Surrogate-model predictions for possibly hypothetical materials

ML-r2SCAN+rVV10 gives Sr (111) on an InTaO4 (010) substrate (remark: this method failed a lab check) a work of interfacial separation per unit area of 2.07 J/m².
ML-DD-RSH-CAM predicts that the point defect v_O in Rb2CdO2 in Pbcn, #60 (remark: further charges may be stable) has a (+/0) donor level above the valence band of 2.91 eV.
ML-r2SCAN predicts that Ni2In2Ga in Immm, #71 has a modulus of rigidity (G) of 51 GPa.
ML-r2SCAN+rVV10 gives non-crystalline Ge0.32Sb0.63Te0.05 (remark: a learned potential made the glass) a ΔEf of 0.15 eV per atom.
ML-r2SCAN gives Ba3Sr2Ca in Immm, #71 a plasma frequency ωp of 1.72 eV.
ML-r2SCAN+rVV10 gives the neutral point defect v_S in TaNb2Te4S2 in P3m1, #156 (in the sulfur-rich limit) an energy of formation of 3.29 eV.
ML-r2SCAN and r2SCAN+rVV10 gives Tl2CdSnSe4 in I-42m, #121 a static relative permittivity of 25.6.
ML-r2SCAN predicts that non-crystalline Ta0.45La0.32Zr0.23O2.06 (remark: a learned potential made the glass) has a zero-frequency dielectric constant of 21.6.
ML-r2SCAN gives Nd3Th4N7 in R3, #146 a K0 of 166 GPa.
ML-r2SCAN predicts that the neutral point defect v_N in ordered Li2MgHf0.5Ti1.5N4 in R-3m, #166 (in the nitrogen-rich limit) has an energy of formation of 3.12 eV.
ML-r2SCAN, quasi-harmonic to first order predicts that Re3CoOs in Cmcm, #63 has an average linear CTE at 300 K (r2SCAN) of 5.9 ppm/K.
ML-r2SCAN+rVV10 with HSE06 band edges predicts that P on S's site in As2S3 in P21/c (remark: further charges may be stable) has a (0/−) acceptor level above the valence band of 1.31 eV.
ML-r2SCAN predicts that the (109) surface of Ti3Zn2Bi in I4/mmm, #139 has a WF of 4.14 eV.
ML-HSE06 gives Lu6Al4Si2AgO13F13 in P1, #1 a predicted energy band gap of 5.21 eV.
ML-r2SCAN predicts that In2AsP (001) contacted by ScCu has a specific interface energy γi of -1.19 J/m².
ML-r2SCAN gives the (100) surface of RbLaGeSe4 in P21, #4 an ionization potential of 4.83 eV.